Estimates from a network trained on simulations for real and hypothetical materials (not first-principles results)

Sr2MgTeO6 in C2/m, O vacancy
functional: ML-DD-RSH-CAM
remark: further charges may be stable
(1+/0) defect level above the top of the valence band: 3.5 eV

Co2Bi3TeIr3Ru2 in Pmma
functional: ML-r²SCAN+D4
bulk modulus B_0: 91 GPa